| Crystal | Symmetry | Case | Functional | Percentage contribution of tunneling to thermal conductivity |
|---|---|---|---|---|
| C₃YGaO₆ | R3̄c | for T = 300 K | ML-r2SCAN | 22 |
| MoScMgNaO₆ | P2₁ | for T = 300 K | ML-r2SCAN | 15 |
| Fe₂MgNaO₄ | Imma | for T = 300 K | ML-r²SCAN+U | 6 |
| Sr7CuTi2O12 | C2 | at 300 K | ML-r2SCAN | 32 |
| Sr2Lu2Zn3As2O13 | I-42m | at 300 K | ML-r2SCAN | 24 |
| Mo₃Mg₂O₈ | P6₃mc | for T = 300 K | ML-r²SCAN+U | 2 |
| Al₂BaP₂ | P2₁/m | for T = 300 K | ML-r2SCAN | 3 |
| ZnBeGe₂As₄ | I4̄ | for T = 300 K | ML-r2SCAN | 0 |
| HgLuCsTe₃ | Cmcm | for T = 300 K | ML-r²SCAN+rVV10 | 10 |
| Li2CrVS4 | Iba2 | at 300 K | ML-r2SCAN | 5 |
| MgSb₄ | P1̄ | for T = 300 K | ML-r2SCAN | 5 |
| FeSnO₄B | Pnma | for T = 300 K | ML-r²SCAN+U | 9 |